The numbers that follow are not calculations or measurements: all are machine-learned estimates of what the specified method would give. Some random noise has been added.

Property: association energy for neutral defects (positive means attraction); system: the fluorine-yttrium pair (F_{i}–Y_{C}) in cubic carbon (Fd-3m); ML-HSE06 value: 2.80 eV.
In ML-HSE06, the E<sub>bind</sub> (neutral defects, positive if bound) associated with the Zr–Ag complex (ZrGe–AgGe) in diamond-cubic Ge (Fd-3m) is about 1.25 eV.
This section concerns the Nb_i defect added to the SeV cluster in diamond-cubic germanium (remark: all defects neutral), whose binding energy of the added interstitial in ML-HSE06 is 2.51 eV.
Within ML-r2SCAN+rVV10, the relaxed work of adhesion for a film of Rh(111) on rutile-structured IrO2(101) with 6.1 atoms of S per square nanometre at the interface (remark: this method has passed no lab check, and failed one on pairs that react) comes to 0.9 J m-2.
